Estimates, from a fitted model

Columns: ML-estimated highest phonon frequency [cm⁻¹]; ML-estimated characteristic Debye temperature [K]; ML-estimated bulk modulus [gigapascals]
La2O2(SiN2) = 981 389 125
ScSbO4 = 802 611 201
SnHgSe3 = 239 152 28.8
Sr2BiP2 = 350 227 45.2